Calculated results with some random noise added

Within approximate HSE, the tungsten vacancy in 2H-tungsten diselenide is found to have a trap level Et − Ev (2−/3−) of 1.9 eV. Within approximate HSE, a pair made of copper in an interstitial position and a carbon atom occupying an oxygen lattice site in m-hafnium oxide (remark: a level of C_O–Cu_i may be missing) is found to have an association energy for (C_O–Cu_i)′ formed from C_O′′ + Cu_i• (energy cost of separating the pair) of 1.65 eV. Interstitial fluorine (F_i) diffusion in bixbyite indium oxide (charge state -1) was studied in approximate r²SCAN, where its migration energy (Em) for three-dimensional transport equals 1.49 eV. A pair made of a tungsten atom occupying a hafnium lattice site and a magnesium atom occupying a hafnium lattice site in monoclinic HZO (HfZrO4) [Pc] (an ordered alloy) was studied in approximate HSE, where its association energy for Fermi energy at mid-gap (energy cost of separating the pair) equals 1.27 eV. Within approximate HSE, a pair made of fluorine in an interstitial position and a silicon atom occupying a zirconium lattice site in monoclinic zirconia (remark: the host may rearrange around Si_Zr–F_i(0); Si_Zr–F_i can rearrange into a lower defect; the host may rearrange around F_i(0); F_i can rearrange into a lower defect) is found to have an association energy for (Si_Zr–F_i)× formed from Si_Zr× + F_i× (energy cost of separating the pair) of 0.29 eV. Within approximate HSE, a pair made of the antimony vacancy and a zinc atom occupying a gallium lattice site in zinc-blende gallium antimonide [F-43m] (remark: v_Sb can rearrange into a lower defect) is found to have an association energy for (Zn_Ga–V_Sb)× formed from Zn_Ga′ + V_Sb• (energy cost of separating the pair) of 0.32 eV. V_N-mediated O_N diffusion in wurtzite gallium nitride (charge state +2) was studied in approximate HSE (remark: The guest and the vacancy have formal charges of one sign, so they may repel, and be kept together only by the definition), where its ΔEm for migration in the (0 0 1) plane equals 4.23 eV. C on S's site next to Nb on Mo's site in 2H-MoS2 [P63/mmc] was studied in approximate HSE, where its association energy for neutral pair from neutral constituents (energy cost of separating the pair) equals -0.56 eV.